Rb2Hf(PO4)2 (space group P-3) by ML-HSE06 -> estimated smallest valence-to-conduction band separation at the same k-point 6.9 eV
SnZnInAu (space group F-43m, No. 216) by ML-r2SCAN -> reflectivity at 550 nm 84 %
AlNa4NH4 (space group Cmc21, No. 36) by ML-r2SCAN+rVV10 -> splitting of the top two valence bands 0.01 eV
TlSr4SbO8 (space group Cmmm) by ML-HSE06 -> estimated smallest same-k valence-to-conduction gap with SOC 3.5 eV